formula	space group	system	theory	remark	result
amorphous Co75B13Si5Ti7	-	-	ML-r²SCAN	a learned potential made the glass	mass density 7.96 g/cm³
VCrFeSi	F-43m	-	ML-r²SCAN	-	plasma frequency ω$_p$ 2.87 eV
Na$_7$LiIn$_8$Ge$_{16}$S$_{48}$	Cm, monoclinic	-	ML-r²SCAN	-	G-modulus 11.3 GPa
C$_5$H$_5$N$_5$O$_5$	I4/mmm, tetragonal	-	ML-HSE	-	electronic dielectric constant 2.43
(40$\bar{1}$)-oriented LaGe$_2$Sn$_2$ surface	C2/m, monoclinic	-	ML-RPBE	-	DFT-RPBE CO adsorption energy -0.38 eV
Ca3B2N4	Immm	(121) surface	ML-r2SCAN+rVV10	-	IP 3.59 eV
C$_2$H$_{14}$N$_2$Nd$_2$O$_{16}$S$_4$	P2$_1$/c, monoclinic	-	ML-r2SCAN+rVV10	-	valence-band hole effective mass 17.5 m_e
strontium orthosilicate (Sr$_2$SiO$_4$)	P2$_1$/c, monoclinic	substitutional nitrogen on the oxygen site, in the growth that favours it most	ML-r2SCAN with HSE06 band edges	further charges may be stable	formation energy with the Fermi level at midgap 1.47 eV
Ga$_{24}$ZrGe$_5$O$_{48}$	P2/m, monoclinic	-	ML-r²SCAN	-	valence-band hole effective mass 7.7 m_e
Si$_{0.75}$Al$_{0.25}$O$_{1.458}$N$_{0.278}$ glass	-	-	ML-r2SCAN+rVV10	a learned potential made the glass	Young's modulus E 103 GPa
2L-SnGe	-	-	ML-r2SCAN+rVV10	this method failed a lab check	work of separation 0.333 J m⁻²
bilayer V2CS2	-	-	ML-r2SCAN+rVV10	this method failed a lab check	work of separation 0.401 J m⁻²